Every entry in this file is a machine-learned estimate of what the listed functional would return, not a calculated or measured result. Some random noise has been added.

In the case of the SbIn3V complex in silicon, the overall cluster binding energy (all species neutral, positive when more stable than the fully separated parts) from ML-HSE06 is about 6.4 eV.
Applied to the complex formed when an extra Nb atom between lattice sites joins a vacant site bordered by two Sb in substitutional positions in silicon, ML-HSE06 gives the attachment energy (one extra neutral interstitial joining a neutral cluster, positive if bound) as about 2.5 eV.
With the ML-r2SCAN functional, the segregation energy (best interface site versus semiconductor bulk, negative values favour pile-up) for PtGe2 (CaCl2 type) on Si(001) with C on a host lattice site at the interface (remark: an idealized interface) works out to about -0.83 eV.
System: an interstitial Ti atom at the plane of contact between Pt (fcc) and Si(110) (remark: an idealized interface); functional: ML-r2SCAN; bulk-to-interface segregation energy: about -2.79 eV.
Here the pairwise binding energy for an extra Sc atom between lattice sites directly beside an extra Ta atom between lattice sites in zinc-blende ZnSe (remark: all defects neutral) is given by ML-HSE06 as about 1.12 eV.
ML-HSE06 predicts the binding energy (energy released when two neutral defects form a neutral pair) for the 1NN complex of a single Ag interstitial with the Sb-on-Si substitution in Si to be 0.2 eV.
Method: ML-HSE06; property: defect-defect binding energy; structure: interstitial Nb and a single vanadium interstitial on neighbouring sites in orthorhombic Si2N2O (remark: all defects neutral); value: about 2.55 eV.
The ML-HSE06 functional places the pair dissociation energy (energy needed to split the neutral pair into isolated neutral defects) for the Pd-on-Si substitution in the first coordination shell of Au substituting for Si in silicon at about 0.8 eV.
For Ir(111) on Ti-ended Ti2AlN(0001) (211 MAX structure) with B at an areal density of 13.1 nm^-2 between them (remark: not checked against measurements), we find the ML-r2SCAN relaxed work of separation to be 4.27 J/m².
The table lists the ML-HSE06 defect binding energy (pair and separate parts all uncharged, positive means bound) for the nearest-neighbour configuration of one Cl atom in place of a host S atom and a single Al adatom in monolayer WS2 as 2.58 eV.
Question: For an extra vanadium atom between lattice sites at the interface of PtZn on Si(001) (remark: an idealized interface), what is the interfacial segregation energy in ML-r2SCAN? Answer: -1.26 eV.
For the defect in Ge (Fd-3m) made by adding interstitial Ru to a vacancy whose nearest neighbours include two Mg (remark: all defects neutral), the ML-HSE06 binding energy of the added interstitial is 2.1 eV.
What does ML-HSE06 give for the neutral-state binding energy of the Au interstitial as a nearest neighbour of S at a site normally held by O in Si2N2O (Cmc21)? about 0.1 eV.
This section concerns a single vacancy and the W-on-Ge substitution in adjacent positions in the germanium lattice, whose neutral-pair binding energy (positive when the pair is more stable than its separate neutral parts) in ML-HSE06 is about 1.5 eV.
With exchange and correlation described by ML-HSE06, the neutral-state binding energy for substitutional Br on the Ge site and the Ca-on-Si substitution side by side in SiGe (F-43m) is about 3.6 eV.
Question: For interstitial C at the buried interface of SrGe-covered Si(110) (remark: an idealized interface), what is the interface segregation energy (lowest-energy interface site minus semiconductor bulk site) in ML-r2SCAN? Answer: about -2.4 eV.
If ML-r2SCAN is used for substitutional Al at the plane of contact between GdSi and SiGe(110) (remark: an idealized interface), the resulting interface segregation energy (lowest-energy interface site minus semiconductor bulk site) is about -0.03 eV.
The ML-r2SCAN value of the interface segregation energy (lowest-energy interface site minus semiconductor bulk site) for Fe at an interstitial site at the interface between Hf3Si2 (U3Si2 type) and Si(001) (remark: an idealized interface) is -1.66 eV.
